Approximate values from a learned model for materials that may not exist

ML-r2SCAN run on orthorhombic Hf3SiAs2 in Immm, No. 71 finished: estimated energy gap including spin-orbit interaction = 0.00 eV
ML-HSE06 run on SrNiPtO4 in Imma finished: estimated energy gap including spin-orbit interaction = 2.62 eV
ML-r2SCANh run on monoclinic Lu17Sc6O36B in C2, No. 5 finished: estimated energy gap including spin-orbit interaction = 5.38 eV
ML-r2SCAN+rVV10 run on BiInCl6 in C2 finished: estimated energy gap including spin-orbit interaction = 3.16 eV
ML-HSE06 run on EuGd3Mo6S12 in P42/nmc finished: estimated energy gap including spin-orbit interaction = 1.13 eV
ML-r2SCAN run on trigonal Pd3Ni7GaTa7 in P3m1, No. 156 finished: estimated energy gap including spin-orbit interaction = 0.00 eV
ML-HSE06 run on orthorhombic AsPO3 in Pnma, No. 62 finished: estimated energy gap including spin-orbit interaction = 5.32 eV
ML-r2SCAN run on tetragonal Zn3Fe4YSr2 in P-4m2, No. 115 finished: estimated energy gap including spin-orbit interaction = 0.00 eV